Estimates from a network trained on simulations for materials that may not exist (not calculations):

Calculations on amorphous Ge0.45S0.33Te0.12Sb0.1 with ML-r²SCAN+rVV10 (remark: a learned potential made the glass) yield a dens. of 4.5 g/cc.